Neural-network predictions for materials that may not exist (not first-principles results):

Task: estimate the ML-r2SCAN+rVV10 result for cubic zirconia(110) with a barium stannate (100) overlayer (remark: this method failed a lab check).
Answer: interface separation energy 2.10 J/m2

Task: estimate the ML-r2SCAN+rVV10 result for Hf3Ge(100) with an aluminum nitride (10-10) overlayer (remark: this method failed a lab check).
Answer: interface separation energy 3.04 J/m2

Q: What does ML-r2SCAN+rVV10 give for I4/mcm Mo5Ge3(110) on P6/mmm LaZn5(0001), fit 2 (remark: this method failed a lab check)?
A: The interface separation energy is 3.34 J/m2.

Q: What does ML-r2SCAN+rVV10 give for beryllium oxide (10-10) with an iridium(111) overlayer (remark: this method failed a lab check)?
A: The interface separation energy is 1.08 J/m2.